Machine-learning estimates, not calculations

Crystal & Functional & Remark & Ideal work of separation [J/m^2] \\
\hline
P4/mmm PdHg(111) on I4/mmm Ca4Bi2O(001) & ML-predicted r²SCAN+rVV10 & this method failed a lab check: work of separation & 1.39 \\
ZrSiSe(001) on top of AgBr(100) & ML-predicted r²SCAN+rVV10 & this method failed a lab check: work of separation & 0.39 \\